Surrogate-model predictions

* diamond (C), O atom occupying a C site next to a F interstitial: estimated HSE06 association energy for O_C(-1) + F_i(-1) → O_C–F_i(-2) 1.05 eV
* monoclinic HfO2 [P21/c], V_O defect as a nearest neighbour of interstitial Mn: ML-HSE06 binding energy for E_F pinned at the conduction band's bottom 1.05 eV
* baddeleyite (ZrO2), Be on Zr's site next to interstitial Co: ML-estimated HSE06 equilibrium binding energy at the conduction band's bottom 0.79 eV
* 4H-SiC [P63mc], Cr interstitial next to a Cu atom at an interstitial site: estimated HSE06 binding energy in the neutral charge state 1.35 eV
* germanium, Ag_Ge-Si_Ge pair: surrogate HSE06 pair binding energy for a Fermi level at the valence band's top 0.03 eV
* β-silicon nitride [P63/m], sodium at the silicon position next to the vanadium interstitial: ML-estimated HSE06 binding energy (positive if they attract) (Fermi level at mid-gap) 3.12 eV
* rutile TiO2, Zr on Ti's site next to interstitial O: ML-estimated HSE06 (remark: shallow levels aren't counted) thermodynamic charge transition level (+2/+1) from the valence band 0.61 eV
* bixbyite In2O3, C in place of one O atom next to S at an O site: ML-estimated HSE06 charge-conserving binding energy for C_O(+6) + S_O(+2) → C_O–S_O(+8) -2.28 eV
* zinc-blende ZnS, C on S's site next to interstitial Fe: estimated HSE06 (remark: shallow levels aren't counted) ε(-1/-2) above the valence band maximum 3.34 eV
* AlN [P63mc], Sb migration by the interstitial mechanism, wurtzite, charge +1: ML-HSE06 long-range migration barrier 1.37 eV
* bixbyite Sc2O3, complex of Sr substituting for Sc and a Cu interstitial: ML-predicted HSE06 (remark: shallow levels aren't counted) location of ε(0/-2) above the valence band edge 5.21 eV
* diamond cubic Si [Fd-3m], one Se atom in place of a host Si atom next to the Li interstitial: estimated HSE06 (remark: shallow levels aren't counted) +2/+1 level relative to the VBM 0.18 eV
* alpha-quartz GeO2 [P3121], magnesium replacing a germanium atom paired with tantalum replacing a germanium atom: ML-HSE06 binding energy for all-neutral constituents 4 eV
* zircon, ZrSiO4, Ti_Zr substitutional defect immediately neighbouring one Cl atom in place of a host O atom: estimated HSE06 (remark: shallow levels aren't counted) transition level above valence band (+1/0) 3.39 eV
* θ-Al2O3, complex of substitutional Ni on the Al site and the P_Al substitutional defect at nearest-neighbour separation: surrogate HSE06 complex binding energy for total charge -1 0.42 eV
* HfZrO4 [Pc], Mg_Hf substitution paired with substitutional Mg on the Zr sublattice, an ordered alloy: estimated HSE06 charge-conserving binding energy for Mg_Hf(-2) + Mg_Zr(-2) → Mg_Hf–Mg_Zr(-4) -0.52 eV
* molybdenite (MoS2) [P63/mmc], nearest-neighbor pair of strontium at a molybdenum site and substitutional hafnium on the molybdenum sublattice: ML-HSE06 defect-pair binding energy for Hf_Mo(-2) + Sr_Mo(-1) → Hf_Mo–Sr_Mo(-3) -0.23 eV
* β-Ga2O3, S on O's site next to interstitial C: surrogate HSE06 (remark: shallow levels aren't counted) position of the +4/+2 level above the VBM 1.21 eV
* zinc-blende InP, Ti_In-Cu_i complex: estimated HSE06 binding energy, neutral complex from neutral partners 0.16 eV
* bcc Ta, O on Ta moving with a neighbouring V_Ta: estimated r2SCAN kinetic barrier to long-range diffusion 1.1 eV
* ZrN, vacancy-assisted Al on N sites (with V_N), rock-salt: ML-predicted r2SCAN migration energy 4.1 eV
* wurtzite ZnO, first-neighbour pair formed by one Sr atom in place of a host Zn atom and the Mn_Zn substitutional defect: estimated HSE06 (remark: shallow levels aren't counted) +1/0 ionization level above the VBM 1.07 eV
* Si2N2O [Cmc21], Mn migration by the interstitial mechanism, orthorhombic, charge +2: estimated r2SCAN migration barrier 0.44 eV
* wurtzite GaN, Be on Ga's site next to Hf on Ga's site: ML-predicted HSE06 binding energy (positive if they attract) (Be_Ga(-1) + Hf_Ga(+1) → Be_Ga–Hf_Ga(0)) 0.59 eV
* rhombohedral LaAlO3, interstitial N atom, q = -1: surrogate r2SCAN long-range migration barrier 1.27 eV
* zinc-blende SiGe, O in place of one Si atom next to P at a Ge site, an ordered alloy: ML-predicted HSE06 complex binding energy with E_F at the valence band's top 0.34 eV
* zinc-blende GaSb, V_Ga defect in the first coordination shell of an interstitial Cu atom: surrogate HSE06 (remark: shallow levels aren't counted) transition level above valence band (-1/-2) 0.16 eV
* zinc-blende BN, Y on B's site next to a vacancy of N: ML-predicted HSE06 binding energy (positive if they attract) (Fermi level at the conduction band's bottom) 4.3 eV
* alpha-quartz SiO2 [P3221], interstitial H next to interstitial K: ML-estimated HSE06 charge-conserving binding energy for H_i(-1) + K_i(-1) → H_i–K_i(-2) -0.38 eV
* crystalline InGaZnO4, with Ga and Zn ordered in rows, Be occupying one Ga site in the first coordination shell of the Cd-on-Ga substitution: ML-HSE06 binding energy (Fermi level at the conduction band's bottom) -0.25 eV
* TaC, Pt_C-V_C pair, rock-salt: estimated r2SCAN hopping barrier for long-range diffusion 4.18 eV
* rock-salt MgO, interstitial F beside a Cd_Mg substitution: surrogate HSE06 binding energy (positive if they attract) (Cd_Mg(0) + F_i(0) → Cd_Mg–F_i(0)) 0.47 eV